| crystal | space group | method | predicted E_gap [eV] |
|---|---|---|---|
| Na₃InP₂ | P2₁/c, no. 14 | ML-DD-r2SCANH | 1.80 |
| Ca2CrReO6 | Pmm2 | ML-HSE | 1.08 |